Surrogate-model predictions

Formula, Method, Remark, Work of separation [J/m²]
film of CuZn(110) on C54-structured TiSi2(111), ML-r2SCAN+rVV10, "this method has passed no lab check, and failed one on pairs that react", 2.32
monoclinic Nb2Se3(10-1)/tetragonal CuInS2(110) junction, ML-r2SCAN+rVV10, this method failed a lab check: work of separation, 0.39
cubic KCl(110)/body-centered cubic Ag3PO4(110) junction, ML-r2SCAN+rVV10, -, 0.72
cubic TaC(100)/B1 NaI(100) junction, ML-r2SCAN+rVV10, this method failed a lab check: work of separation, 0.45
hexagonal WC(10-11)/cubic CoSi(111) junction, ML-r2SCAN+rVV10, -, 4.41
rhombohedral RbLaS2(0001)/rhombohedral Bi2Te3(0001) junction, ML-r2SCAN+rVV10, -, 0.23
monoclinic TaSb2(20-1)/cubic Mg2Ge(110) junction, ML-r2SCAN+rVV10, this method failed a lab check: work of separation, 1.19
P63/mmc Co(0001) on P2/c ZnWO4(110), ML-r2SCAN+rVV10, this method failed a lab check: work of separation, 1.55